These calculated values have been blurred a little, so none is exact

Calculations on the Ta–O complex (Ta_W–O_S) in 2H-WS2 [P6_3/mmc] with approximate HSE06 yield a binding energy for neutral defects (positive means attraction) of 0.16 eV.

Calculations on the Cd–C complex (Cd_In–C_P) in cubic InP [F-43m] with approximate HSE06 (remark: C_P–Cd_In can rearrange into a lower defect) yield a binding energy for Fermi level in the middle of the gap (positive means attraction) of -0.92 eV.

Calculations on the Ta–Al complex (Ta_Hf–Al_Hf) in HfO2 [Pca2_1] with approximate HSE06 (remark: some electrons of Al_Hf–Ta_Hf(-5) may be the host's own; Al_Hf–Ta_Hf(-5) may not be converged; some electrons of Al_Hf–Ta_Hf(-6) may be the host's own; Al_Hf–Ta_Hf(-6) may not be converged) yield a (5-/6-) charge transition level above the VBM of 6.36 eV.

With approximate HSE06, we obtain for Mn diffusing interstitially in α-quartz GeO2 (q=+2, unpaired electrons: 5) a migration energy barrier along the [0 0 1] direction of 0.23 eV.

With approximate r²SCAN, we obtain for B migration by the interstitial mechanism in Y3Al5O12 [Ia-3d] (garnet, charge +3) a ΔEm for 3D migration of 1.17 eV.

Calculations on the vacancy–Fe complex (V_O–Fe_Ti) in antiferrodistortive TiSrO3 with approximate HSE06 (remark: sensitive to the host's soft mode; the perfect host can distort, which the reference lacks) yield a binding energy for Fe_Ti⁰ + V_O²⁺ → (Fe_Ti-V_O)²⁺ (positive means attraction) of 0.21 eV.

Calculations on the vacancy–Si complex (V_La–Si_Al) in rhombohedral AlLaO3 with approximate HSE06 (remark: the host may rearrange around Si_Al–v_La(+1)) yield a binding energy for Si_Al⁺ + V_La⁰ → (Si_Al-V_La)⁺ (positive means attraction) of 0.08 eV.

With approximate HSE06, we obtain for the vacancy–Nb complex (V_O–Nb_Ti) in rutile TiO2 [P4_2/mnm] (remark: sensitive to the host's soft mode; Nb_Ti–v_O(+3) may not be converged) a (3+/0) charge transition level above the VBM of 3.34 eV.

Calculations on the Sn–Sn complex (Sn_Ga–Sn_Ga) in ZnGaInO4 [P2/m] (alloy in an ordered configuration) with approximate HSE06 yield a binding energy for Fermi level at the conduction band minimum (positive means attraction) of -0.71 eV.

Calculations on the F–F complex (F_O–F_O) in wurtzite BeO [P6_3mc] with approximate HSE06 (remark: F_O–F_O(-3) may not be converged) yield a binding energy for F_O²⁻ + F_O⁻ → (F_O-F_O)³⁻ (positive means attraction) of 1.43 eV.

With approximate HSE06, we obtain for the F–F complex (F_O–F_O) in monoclinic ZrO2 a (2+/+) charge transition level above the VBM of 5.1 eV.

With approximate r²SCAN, we obtain for Ni migration by the vacancy mechanism in TiC [Fm-3m] (rock-salt, on Ti's site, paired with a vacancy of Ti) (remark: The search reached its limit of time before it had tried every likely hop, so a lower path is likelier than usual; The C atoms round a vacancy of Ti can bond to each other in many ways, of which a search meets only some) a ΔEm for 3D migration of 5.95 eV.